{"compound": "a-(GeO2)0.39(SiO2)0.34(ZnO)0.27", "method": "ML-r2SCAN+rVV10", "remark": "a learned potential made the glass", "ΔE_form [eV/atom]": -2.14}
{"compound": "Au1 Hf1 Zr2", "space_group": "P4mm, tetragonal", "method": "ML-r2SCAN, quasi-harmonic to first order", "average linear CTE at room temperature (r2SCAN) [10⁻⁶/K]": 8.3}
{"compound": "amorphous In68B23Sn9 oxide", "method": "ML-r2SCAN+rVV10", "remark": "a learned potential made the glass", "ΔE_form [eV/atom]": -1.95}
{"compound": "a-In43As19Se38 (at.%)", "method": "ML-r2SCAN+rVV10", "remark": "a learned potential made the glass", "material density [g cm⁻³]": 5.85}
{"compound": "a-Si0.54Al0.46O0.98N0.53", "method": "ML-r²SCAN", "remark": "a learned potential made the glass", "ε(0)": 7.5}
{"compound": "Br2 Cl2 Np1", "space_group": "Immm, orthorhombic", "method": "ML-r2SCAN+rVV10", "average electron effective mass [m0]": 9.0}
{"compound": "Er2 Po1 Te2", "space_group": "P-3m1, trigonal", "method": "ML-r²SCAN", "electronic part of the relative permittivity (εel)": 8.7}
{"compound": "As1 Bi1 Ir2 Ti2", "space_group": "Pm, monoclinic", "system": "As-site N (NAs)", "method": "ML-r2SCAN with HSE06 band edges", "remark": "further charges may be stable", "acceptor level (0/-) above Ev [eV]": 0.45}
{"compound": "Ca5GePt7Rh3", "space_group": "P222", "method": "ML-r²SCAN", "predicted band gap [eV]": 0.00}
{"compound": "Al1 Cr1 O4", "space_group": "Cmmm, orthorhombic", "method": "ML-r2SCAN+U", "plasma frequency ωp [eV]": 1.23}
{"compound": "B1 Nb5 Te10", "space_group": "Pm, monoclinic", "method": "ML-r2SCAN+rVV10", "plasma frequency ωp [eV]": 1.42}
{"compound": "Al1 Ga1 Ni2 S5(10-11) surface", "space_group": "P3m1, trigonal", "method": "ML-r²SCAN", "surface energy σ [J/m^2]": 0.60}
{"compound": "CsNa2Mg4Be2Ga3F24", "space_group": "P1", "method": "ML-r²SCAN", "bulk elastic modulus [GPa]": 49.8}
{"compound": "Ba1 Ge3 Pd1", "space_group": "I4mm, tetragonal", "method": "ML-r²SCAN", "intrinsic resistivity at 300 K [uOhm cm]": 22.0}
{"compound": "orthorhombic CuSe2(010) on h-YInO3(11-20)", "method": "ML-r2SCAN+rVV10 with HSE06 band edges", "remark": "this method failed a lab check", "Schottky barrier to the conduction band [eV]": 1.57}
{"compound": "Bi4 S3", "space_group": "R-3m, rhombohedral", "method": "ML-r2SCAN+D4", "modulus of elasticity in shear [GPa]": 17.2}
{"compound": "β-Al1.25In0.5Ga0.25O3/β-Al1.5Ga0.5O3 on β-Ga2O3(001)", "method": "an ML model of a dielectric-dependent hybrid + SOC", "remark": "this method failed a lab check", "conduction band offset of β-Al1.5Ga0.5O3 with respect to β-Al1.25In0.5Ga0.25O3 [eV]": 0.80}
{"compound": "Cu3 F2 H6 Ni1 O6", "space_group": "R-3m, rhombohedral", "method": "ML-r2SCAN+U and HSE06", "static dielectric constant": 6.7}
{"compound": "F2 Ge1 Ir2 S4 Zn2", "space_group": "I-4m2, tetragonal", "system": "neutral Ir vacancy (VIr), Ir-rich", "method": "ML-r²SCAN", "formation energy E_f [eV]": 0.77}
{"compound": "La4Mg3Rh2", "space_group": "P2/m", "system": "(001) surface", "method": "ML-PBEsol", "surface energy σ [J/m^2]": 0.79}
{"compound": "two-layer MnSb2F12", "method": "ML-r2SCAN+rVV10", "remark": "this method failed a lab check", "interlayer separation energy [J/m^2]": 0.279}
{"compound": "Ba1 Co2 O4(311) surface", "space_group": "Fd-3m, cubic", "method": "ML-r2SCAN+U+rVV10", "IP [eV]": 3.72}
{"compound": "Al4 Ni2 Pt1 Ru1", "space_group": "R-3m, rhombohedral", "method": "ML-r²SCAN", "plasma frequency ωp [eV]": 4.89}
{"compound": "S3 Y4(110) surface", "space_group": "I-43d, cubic", "method": "ML-r²SCAN", "surface energy σ [J/m^2]": 1.03}